Estimates, from a fitted model

For each compound: ML-estimated lattice constant [angstroms]; ML-estimated average volume per atom [Å³ per atom]; ML-estimated thermal conductivity [W/mK]
tetragonal strontium borohydride (Sr(BH4)2) (P42nm) 6.82, 10.10, 3.07